Machine-learning estimates, not calculations

ML-HSE06 predicts that the Sc-O pair ($\mathrm{Sc_{Si}}$–$\mathrm{O_{C}}$) in 4H-SiC has a binding energy E$_b$ for $\mathrm{O_{C}}^{+2}$ + $\mathrm{Sc_{Si}}^{-1}$ ⇌ ($\mathrm{O_{C}}$–$\mathrm{Sc_{Si}}$)$^{+1}$ (positive if bound) of 2.41 eV.